Formula & Symmetry & Functional & Longitudinal wave speed cL [km/s] \\
\hline
Sr3Zn2In2Ge4 & P-3m1 & ML-r²SCAN & 4.21 \\
Ni₁₂CuSn₃ & P4/mmm, No. 123 & ML-r²SCAN & 5.52 \\
Yb₄FeGe₈Rh₃ & I4/mmm, No. 139 & ML-r²SCAN & 4.19 \\
ScAl₃F₁₂ & R3̄c, No. 167 & ML-r2SCAN+U & 7.81 \\
BaCsScS₃ & P2/m, No. 10 & ML-r2SCAN+rVV10 & 4.09 \\
Sr₁₀Ta₃Ti₂O₈ & I4̄2m, No. 121 & ML-r2SCAN+rVV10 & 4.59 \\
Sr₁₀FeOs₄O₂₀ & I4/m, No. 87 & ML-r2SCAN+U & 5.85 \\
Zn₂WO₄(TeO₃) & P2₁, No. 4 & ML-r²SCAN & 3.84 \\